| Crystal | Space group | Theory | Hydrostatic bulk modulus [GPa] |
|---|---|---|---|
| Ga7Ge2 | P2/m | ML-r2SCAN | 52 |
| HfZrBi2Fe2Pt2 | P-4m2 | ML-r2SCAN | 121 |
| LaIn2CrSe6 (lanthanum indium chromium selenide) | R3, rhombohedral | ML-r2SCAN | 62 |
| Zr3YPdAuAg3 | P-6, hexagonal | ML-r2SCAN | 111 |